Surrogate-model predictions

At the ML-estimated r2SCAN+rVV10 level, a Zn(0001)/In2O3(110) (bixbyite structure) stack (remark: this method failed a lab check: a work of adhesion's change between two substrates) shows a work of separation of 1.24 J/m².

At the ML-estimated r2SCAN+rVV10 level, R-3m PtCoO2(0001) on top of Pm-3n V3Ge(100) shows a work of separation of 6.08 J/m².